1. cubic Ba₂SrWO₆ (Fm3̄m, no. 225), (100) surface: ML-PBEsol valence band maximum below the vacuum level 4.2 eV